These calculated values have been blurred a little, so none is exact

aluminum nitride AlN, Ga-Sc pair (Ga(Al)–Sc(Al)) | approximate HSE06 (remark: at or just beyond a band edge in HSE06) | (0/−) acceptor level above the valence band 5.62 eV
alpha-Al2O3, Mg-vacancy pair (Mg(Al)–V(Al)) | approximate HSE06 (remark: Mg_Al–v_Al can rearrange into a lower defect; v_Al can rearrange into a lower defect) | complex binding energy ((Mg(Al)–V(Al)) (q = -2) from Mg(Al) (q = -1) + V(Al) (q = -1), positive if bound) 0.31 eV
HfO2 in Pca21, Sr on Hf's site next to a vacancy of O | approximate HSE06 | complex binding energy (Fermi level at the conduction band minimum, positive if bound) -0.12 eV
ordered Hf0.5Zr0.5O2 in Pc, F-O pair (F(O)–O(i)), alloy in an ordered configuration | approximate HSE06 (remark: F_O–O_i(-1) has rearranged away from the named sites) | complex binding energy ((F(O)–O(i)) (q = -1) from F(O) (q = +1) + O(i) (q = -2), positive if bound) 0.52 eV
gallium nitride GaN, Sc-vacancy pair (Sc(Ga)–V(N)) | approximate HSE06 | complex binding energy ((Sc(Ga)–V(N)) (q = -1) from Sc(Ga) (q = 0) + V(N) (q = -1), positive if bound) 0.67 eV
gallium arsenide GaAs, V(Ga)-mediated Sc(Ga) diffusion, charge state -3 | approximate r2SCAN | 3D migration energy barrier E_m 1.94 eV
bixbyite Sc2O3, Sb(i) diffusion, charge state +5 | approximate r2SCAN (remark: r2SCAN's barrier changed by +0.54 eV from the smaller supercell to the larger, so it may not be converged in the cell's size) | 3D migration energy barrier E_m 2.69 eV
monoclinic Ga2O3, Be-C pair (Be(Ga)–C(O)) | approximate HSE06 (remark: Be_Ga–C_O(+5) has rearranged away from the named sites; Be_Ga–C_O(+5) may not be converged; C_O(+5) may not be converged) | complex binding energy (Fermi level at the host's own trapped hole's level, positive if bound) 4.59 eV
indium gallium zinc oxide InGaZnO4 in P2/m, Ga-Zn pair (Ga(Zn)–Zn(Ga)), alloy in an ordered configuration | approximate HSE06 | (+/0) donor level above the valence band 0.7 eV
Si, In-In pair (In(Si)–In(Si)) | approximate HSE06 | complex binding energy ((In(Si)–In(Si)) (q = 0) from In(Si) (q = 0) + In(Si) (q = 0), positive if bound) 1.42 eV
zinc-blende BAs, C-vacancy pair (C(As)–V(B)) | approximate HSE06 | complex binding energy ((C(As)–V(B)) (q = -1) from C(As) (q = -1) + V(B) (q = 0), positive if bound) 0.39 eV
c-In2O3, substitutional Mg on the In site (Mg(In)) | approximate HSE06 (remark: the host may rearrange around Mg_In(+1)) | (+/0) donor level above the valence band 0.89 eV
alpha-quartz SiO2, S-F pair (S(O)–F(i)) | approximate HSE06 (remark: F_i can rearrange into a lower defect) | complex binding energy ((S(O)–F(i)) (q = -1) from S(O) (q = 0) + F(i) (q = -1), positive if bound) 0.25 eV
3C-SiC in F-43m, vacancy of C next to interstitial H | approximate HSE06 | complex binding energy (Fermi level at the conduction band minimum, positive if bound) 1.74 eV
cadmium telluride CdTe, In-In pair (In(Cd)–In(Cd)) | approximate HSE06 | (2+/0) transition level above the valence band 1.6 eV
cubic diamond (C), Be-vacancy pair (Be(C)–V(C)) | approximate HSE06 (remark: Be_C–v_C(-3) may not be converged) | complex binding energy (Fermi level at the conduction band minimum, positive if bound) 0.72 eV
β-Si3N4 in P63/m, C on N's site next to Ge on Si's site | approximate HSE06 | complex binding energy (neutral pair from neutral constituents, positive if bound) 0.47 eV